Machine-learning estimates for known or invented materials (not calculations)

According to ML-r2SCAN meta-GGA, Mg2AlTaN4 [Pmn21] has a high-frequency dielectric constant ε∞ of 4.77.
At the ML-r²SCAN+U and HSE06 level, Ni2Pt3S8 [C2/m] shows a high-frequency dielectric constant ε∞ of 12.6.
At the ML-r2SCAN meta-GGA level, In in the Al matrix (T = 500 K) shows a grain-boundary segregation free energy ΔG_seg of -0.51 eV.
At the ML-r2SCAN meta-GGA level, YRhIn5 [P4/mmm] shows a bulk resistivity at room temperature of 13.4 micro-ohm cm.
At the ML-r²SCAN+rVV10 with HSE06 band edges level, cubic ScAl3(100) on cubic Li3Sb(110), fit 3 (remark: this method failed a lab check) shows an n-SBH of 0.36 eV.
At the ML-HSE06 hybrid DFT level, CaB2Se4 [R-3c] shows an estimated Eg of 3.06 eV.
According to ML-r2SCAN meta-GGA, PdInS2 [Cc] has a Drude plasma energy ħΩ_p of 1.71 eV.
At the ML-r²SCAN+rVV10 level, Zn2InOCl5 [P-1] shows a modulus of rigidity (G) of 12.3 GPa.
At the ML-HSE06 hybrid DFT level, LuYO3 [Pnma] shows an estimated Eg of 6.16 eV.
According to ML-HSE06 hybrid DFT, Sr2Ni2O2SSe [P3m1] has an estimated Eg of 2.37 eV.
At the ML-r2SCAN meta-GGA level, ScZnSn [P63/mmc] shows a Drude plasma energy ħΩ_p of 2.53 eV.
At the ML-r²SCAN+rVV10 level, the TlS(110) surface [Fm-3m] shows a γ_surf of 0.35 J/m2.
At the ML-HSE06 hybrid DFT level, Ce2(C3H2O6)3·6H2O [R32] shows an estimated Eg of 3.97 eV.
At the ML-RPBE level, the La2RhGa(110) surface [P4/mmm] shows an energy of adsorption of CH3 (GGA-RPBE) of 0.57 eV.
At the ML-r²SCAN+D4 level, the In2GeS4(001) surface [C2/m] shows an ionization potential (IP) of 5.50 eV.
According to ML-r2SCAN meta-GGA, the neutral point defect V_{Pd} in Rh2Pd3Zn5 [Ibam] (Pd-rich limit) has a defect formation enthalpy ΔHf of 1.54 eV.
At the ML-r²SCAN+rVV10 level, the (01-11) surface of BaSb2 [P-3m1] shows an electron work function of 3.53 eV.
According to ML-HSE06 + spin-orbit coupling, In0.125Al0.875As0.6875Sb0.3125/In0.375Al0.625As0.5Sb0.5 on GaP(110) (remark: this method failed a lab check) has a conduction band step from In0.125Al0.875As0.6875Sb0.3125 to In0.375Al0.625As0.5Sb0.5 of 0.04 eV.
According to ML-r2SCAN meta-GGA, LiHgSi2O5 [Ima2] has an εs of 7.9.
According to an ML model of the study of adsorption in HSE06 (starting from r²SCAN's structures), the (01-12) surface of MgSiO3 [R-3] has a HSE06 ΔE_ads(H) of 1.21 eV.
According to ML-r2SCAN meta-GGA, the (100) surface of CuAl3O5 [C2/m] has an ionization potential (IP) of 4.89 eV.
At the ML-r²SCAN+rVV10 level, Te6O11Cl2 [Cmcm] shows a modulus of rigidity (G) of 24.2 GPa.
At the ML-PBEsol+U level, Ti3V3O11 [P42/n] shows an εs of 75.
According to an ML model of a dielectric-dependent hybrid + spin-orbit coupling, a Ca0.5Ba0.5HfO3/SrSnO3 heterostructure, coherently strained to (001)-oriented La0.5Bi0.5Ga0.75Sc0.25O3 (remark: this method failed a lab check) has a conduction band step from Ba0.5Ca0.5HfO3 to SrSnO3 of -1.63 eV.